Surrogate-model predictions for known or invented materials.

When a film of F$\bar{4}$3m ZnTe(110) on Fd$\bar{3}$m C(111) is calculated with ML-r2SCAN+rVV10 with HSE06 band edges, the valence band step from C to ZnTe is 0.3 eV.

We ran ML-r2SCAN meta-GGA on CrTiNb2O10 [Cc] and found that its optical dielectric constant calculated with r2SCAN is 5.2.

We ran ML-PBE0 on Gd$_4$CaRaO$_8$ [Pmc2$_1$] and found that its optical permittivity ε$_{opt}$ is 3.9.

We ran ML-r2SCAN+rVV10 on a (11$\bar{2}$0)-oriented surface of Al$_2$NbC$_3$ [P$\bar{3}$m1] and found that its E$_{vac}$ − E$_F$ is 4.5 eV.

When SrHf(BO3)2 [R-3, #148] is calculated with an ML model of an optimally tuned hybrid with spin-orbit coupling, the estimated E$_{gap}$ is 8.5 eV.

We ran ML-HSE06 hybrid DFT on MgCs$_6$Si$_2$Ge$_4$I$_{16}$Br$_2$ [R$\bar{3}$m] and found that its estimated E$_{gap}$ is 1.3 eV.

We ran ML-PBEsol+U on HfFeBr$_6$ [Immm] and found that its static dielectric constant κ is 8.

We ran ML-r2SCAN meta-GGA on CoHf$_4$N$_2$ [Cmcm] and found that its estimated E$_{gap}$ is 0.0 eV.

We ran ML-r2SCAN meta-GGA on Zn$_2$Mg$_6$SeS$_7$ [P2] (temperature: 300) and found that its r2SCAN-BTE orientationally averaged lattice thermal conductivity at 300 K in the isotopically pure limit is 13 W/mK.

We ran ML-r2SCAN with HSE06's shift on Si$_{0.9}$Zr$_{0.1}$O$_{0.918}$N$_{0.721}$ glass (remark: a learned potential made the glass; this method failed a lab check) and found that its estimated E$_g$ (Tauc) is 3.9 eV.

We ran ML-r2SCAN+rVV10 on As$_{12}$Te$_{53}$Se$_{35}$ glass (remark: a learned potential made the glass) and found that its ΔE$_{form}$ is 0.1 eV atom⁻¹.

When antisite lead on the tin sublattice (PbSn) in PbSn$_3$O$_8$ [Immm] (Δμ at the growth limit of lowest defect ΔH$_f$) is calculated with ML-r2SCAN with HSE06 band edges (remark: further charges may be stable), the E$_{form}$ (E$_F$ at midgap) is 0.6 eV.